Surrogate-model predictions

1. Bi4Se3 (0001)/B (10-11) junction: surrogate r²SCAN+rVV10 (remark: this method failed a lab check: work of separation) ideal work of separation (W_sep) 2.1 J m⁻²
2. Fm-3m Cu(111) on P4/mmm CoPt(100): surrogate r²SCAN+rVV10 ideal work of separation (W_sep) 3.7 J m⁻²
3. P63/mmc Tc(10-11) on R-3m MgCN2(11-20): surrogate r²SCAN+rVV10 (remark: this method failed a lab check: work of separation) ideal work of separation (W_sep) 1.3 J m⁻²
4. Ti3O (0001)/PdSb2 (111) junction: surrogate r²SCAN+rVV10 ideal work of separation (W_sep) 3.4 J m⁻²
5. Gd2BiO2 (001)/YPt2 (100) junction: surrogate r²SCAN+rVV10 ideal work of separation (W_sep) 2.9 J m⁻²
6. Zr2Ni (101)/Cr2AlC (0001) junction: surrogate r²SCAN+rVV10 ideal work of separation (W_sep) 4.3 J m⁻²
7. NbSe3 (001)/AgTaF6 (001) junction: surrogate r²SCAN+rVV10 (remark: this method failed a lab check: work of separation) ideal work of separation (W_sep) 0.5 J m⁻²
8. As (0001)/Ti3AlC (111) junction: surrogate r²SCAN+rVV10 ideal work of separation (W_sep) 2.4 J m⁻²
9. body-centered cubic W (100)/CaCl2 (100) junction: surrogate r²SCAN+rVV10 (remark: this method failed a lab check: work of separation) ideal work of separation (W_sep) 0.8 J m⁻²
10. Fm-3m Co(100) on R-3c Zr3O(10-11): surrogate r²SCAN+rVV10 ideal work of separation (W_sep) 3.8 J m⁻²
11. ScSe (100)/LaOBr (001) junction: surrogate r²SCAN+rVV10 (remark: this method failed a lab check: work of separation) ideal work of separation (W_sep) 0.3 J m⁻²
12. Nb3Te (100)/Cu (110) junction: surrogate r²SCAN+rVV10 ideal work of separation (W_sep) 3.6 J m⁻²
13. MnAs (10-10)/YbSi2 (11-21) junction: surrogate r²SCAN+rVV10 ideal work of separation (W_sep) 1.8 J m⁻²
14. Hf3Ge (110)/hexagonal GaN (11-20) junction: surrogate r²SCAN+rVV10 (remark: this method failed a lab check: work of separation) ideal work of separation (W_sep) 3.8 J m⁻²
15. Mg (0001)–ZnTiO3 (10−14) interface: surrogate r²SCAN+rVV10 (remark: this method failed a lab check: a work of adhesion's change between two substrates) separation work 1.2 J m⁻²
16. Be (0001)/LaGa2 (10-11) junction: surrogate r²SCAN+rVV10 ideal work of separation (W_sep) 2.2 J m⁻²
17. Fm-3m Co2MnAl(100) on Ccce AuSn4(010): surrogate r²SCAN+rVV10 ideal work of separation (W_sep) 2.6 J m⁻²
18. P-43m Cu3TaSe4(110) on Pnma SrHfO3(001): surrogate r²SCAN+rVV10 ideal work of separation (W_sep) 0.9 J m⁻²
19. P21/c Pt5Se4(001) on P63/m Nb3Te4(10-10): surrogate r²SCAN+rVV10 ideal work of separation (W_sep) 1.3 J m⁻²
20. TmTl (100)/AuSn (10-10) junction: surrogate r²SCAN+rVV10 ideal work of separation (W_sep) 2.5 J m⁻²
21. P63/mmc Ta2GaC(0001) on Pm-3m LuPd(111): surrogate r²SCAN+rVV10 ideal work of separation (W_sep) 3.6 J m⁻²
22. Fm-3m Co(110) on R-3m PtCoO2(0001): surrogate r²SCAN+rVV10 ideal work of separation (W_sep) 5.6 J m⁻²
23. TaB2 (10-11)/AlNbO4 (110) junction: surrogate r²SCAN+rVV10 (remark: this method failed a lab check: work of separation) ideal work of separation (W_sep) 1.1 J m⁻²
24. Zr3Al3C5 (0001)/YSi (010) junction: surrogate r²SCAN+rVV10 ideal work of separation (W_sep) 1.9 J m⁻²